Rough figures, taken from calculations and perturbed at random

| formula | space group | system | theory | remark | transition level above valence band (0/-1) [eV] |
|---|---|---|---|---|---|
| monoclinic HfO2 | P21/c | Ti_Hf-F_i complex | approximate HSE06 | the host may rearrange around Ti_Hf–F_i(0); Ti_Hf–F_i can rearrange into a lower defect | 1.08 |